According to ML-DFT-r2SCAN, Mg3Zn7 (P63/mmc, hexagonal) has a v_t of 2.56 km/s.
According to ML-DFT-r2SCAN, Eu3MgCu2As2O12 (Pm, monoclinic) has a v_t of 2.92 km/s.
At the ML-DFT-r2SCAN level, AgBiO4 (Pca21, orthorhombic) shows a v_t of 2.03 km/s.
At the ML-DFT-r2SCAN level, VTcGe (Pnma, orthorhombic) shows a v_t of 2.77 km/s.
According to ML-r2SCAN+U, Cr3GeO6 (R3, rhombohedral) has a v_t of 4.61 km/s.
At the ML-DFT-r2SCAN level, Ca3NbO6 (P21/c, monoclinic) shows a v_t of 3.75 km/s.
At the ML-DFT-r2SCAN level, Ti3PtO7 (R3) shows a v_t of 3.32 km/s.
According to ML-DFT-r2SCAN, Ta3Ni5B10Pd2 (Cmc21, orthorhombic) has a v_t of 3.67 km/s.
At the ML-r2SCAN+U level, BCo3V2O8(OH)2 (R-3m) shows a v_t of 3.51 km/s.
At the ML-DFT-r2SCAN level, Ni5Ge3 (Cmmm, orthorhombic) shows a v_t of 2.43 km/s.
According to ML-DFT-r2SCAN, Zn4Au3 (Immm, orthorhombic) has a v_t of 1.32 km/s.
At the ML-DFT-r2SCAN level, Ga2SiSe (P4/mmm, tetragonal) shows a v_t of 2.82 km/s.
According to ML-DFT-r2SCAN, Zr2Si4AsPd8Se2 (Pm) has a v_t of 2.42 km/s.
According to ML-DFT-r2SCAN, SrLa2(CrO3)2Cl2 (P21) has a v_t of 3.09 km/s.
At the ML-DFT-r2SCAN level, Er3NiAl2 (P4/mmm) shows a v_t of 2.24 km/s.
At the ML-DFT-r2SCAN level, Ba2RhSn3 (Fddd, orthorhombic) shows a v_t of 1.71 km/s.
At the ML-DFT-r2SCAN level, Sc5MgN6 (C2/m) shows a v_t of 5.80 km/s.
At the ML-DFT-r2SCAN level, SrYZr2Pb2O9 (Fddd, orthorhombic) shows a v_t of 3.10 km/s.
According to ML-r2SCAN+rVV10, La3GaP4 (Pmc21, orthorhombic) has a v_t of 2.73 km/s.
According to ML-DFT-r2SCAN, Ca3Ni13Pt2S2 (I4/mmm, tetragonal) has a v_t of 2.68 km/s.
According to ML-r2SCAN+rVV10, NaInB2H8N6 (P21, monoclinic) has a v_t of 2.12 km/s.
According to ML-r2SCAN+rVV10, Na4HfTe4 (Cc, monoclinic) has a v_t of 1.184 km/s.
At the ML-DFT-r2SCAN level, CsRu2O6 (P-1, triclinic) shows a v_t of 2.47 km/s.
According to ML-r2SCAN+rVV10, Lu4CeTe2Se (P2/m) has a v_t of 2.04 km/s.
At the ML-DFT-r2SCAN level, La2MgRh2 (Immm) shows a v_t of 1.56 km/s.
At the ML-r2SCAN+U level, Sr2FeCl6 (Cmce, orthorhombic) shows a v_t of 2.21 km/s.
According to ML-DFT-r2SCAN, Zr3TaNbZnAg (C2) has a v_t of 2.05 km/s.
At the ML-r2SCAN+rVV10 level, Cs4CrS4 (P42/nmc, tetragonal) shows a v_t of 1.42 km/s.
According to ML-r2SCAN+U, AgPd2O4 (Pnma, orthorhombic) has a v_t of 2.37 km/s.
At the ML-DFT-r2SCAN level, K2TiF6 (P63mc, hexagonal) shows a v_t of 2.21 km/s.
According to ML-DFT-r2SCAN, Ba4Ga6O13 (I-43m, cubic) has a v_t of 2.34 km/s.
At the ML-r2SCAN+rVV10 level, Ba2SiO2Te2 (P21/m, monoclinic) shows a v_t of 1.94 km/s.